Estimates for ideal, clean interfaces

estimated r2SCAN+rVV10 run on film of TiO2(101) (P4_2/mnm) on AgAlSe2(101) finished: work of separation per unit area = 0.81 J m⁻²
estimated r2SCAN+rVV10 run on film of NiSi(111) on RuAl(100) finished: work of separation per unit area = 6.11 J m⁻²
estimated r2SCAN+rVV10 run on P42/mnm Bi2MgO6(101) on Pmmn CrSBr(001) finished: work of separation per unit area = 0.33 J m⁻²
estimated r2SCAN+rVV10 run on film of Ir2Si(100) on fcc Co(110) finished: work of separation per unit area = 4.64 J m⁻²
estimated r2SCAN+rVV10 run on film of Au(100) on HgIn(01-12) finished: work of separation per unit area = 1.97 J m⁻²
estimated r2SCAN+rVV10 run on film of Ir(100) on LiGa(111) finished: work of separation per unit area = 3.53 J m⁻²
estimated r2SCAN+rVV10 run on film of CdCl2(0001) on Ga2Te5(100) finished: work of separation per unit area = 0.15 J m⁻²
estimated r2SCAN+rVV10 run on Fm-3m NiSi2(111) on P4/mcc TaTe4(100) finished: work of separation per unit area = 0.64 J m⁻²
estimated r2SCAN+rVV10 run on film of Ru5Si3(010) on Ta2C(01-11) finished: work of separation per unit area = 4.12 J m⁻²
estimated r2SCAN+rVV10 run on film of YPd3(111) on WC(10-10) finished: work of separation per unit area = 3.44 J m⁻²
estimated r2SCAN+rVV10 run on film of PrB6(111) on Al(111) finished: work of separation per unit area = 1.38 J m⁻²
estimated r2SCAN+rVV10 run on Fd-3m LaPt2(110) on P63mc AlN(11-20) (remark: this method failed a lab check: work of separation) finished: work of separation per unit area = 2.07 J m⁻²
estimated r2SCAN+rVV10 run on Fm-3m K2S(111) on P-31m SrSb2O6(11-20) finished: work of separation per unit area = 0.91 J m⁻²
estimated r2SCAN+rVV10 run on I4/m Nb4N5(100) on P42/ncm AuBr(001) (remark: this method failed a lab check: work of separation) finished: work of separation per unit area = 1.22 J m⁻²
estimated r2SCAN+rVV10 run on film of NdS(100) on CuGaSe2(110) (remark: this method failed a lab check: work of separation) finished: work of separation per unit area = 0.96 J m⁻²
estimated r2SCAN+rVV10 run on film of Ti4O5(101) on LiTl(100) finished: work of separation per unit area = 1.88 J m⁻²
estimated r2SCAN+rVV10 run on P4/mmm Ca3BN3(110) on P42/mbc SeO2(100) finished: work of separation per unit area = 1 J m⁻²
estimated r2SCAN+rVV10 run on film of Pd7Se4(100) on SmRh(110) finished: work of separation per unit area = 2.71 J m⁻²
estimated r2SCAN+rVV10 run on P4/mbm Hf3Ge2(100) on Cmmm Ta5B6(010) finished: work of separation per unit area = 3.85 J m⁻²
estimated r2SCAN+rVV10 run on film of NdHg(100) on Fe(110) finished: work of separation per unit area = 3.31 J m⁻²
estimated r2SCAN+rVV10 run on Pm-3m Ni3Si(110) on Fd-3m LiGa(111) finished: work of separation per unit area = 2.75 J m⁻²
estimated r2SCAN+rVV10 run on film of MoSi2(001) on Pd2Si(10-10) finished: work of separation per unit area = 3.41 J m⁻²
estimated r2SCAN+rVV10 run on K(110) on a rutile-structured TiO2(101) substrate (remark: this method failed a lab check: a work of adhesion's change between two substrates) finished: interface separation energy = 0.92 J m⁻²
estimated r2SCAN+rVV10 run on film of monoclinic MoO2(100) on PrPt2(111) finished: work of separation per unit area = 2.67 J m⁻²